Surrogate-model predictions.

At the ML-r2SCAN level, BaZrN (space group P4/mmm) shows a reflectivity at 650 nm of 41.2 %.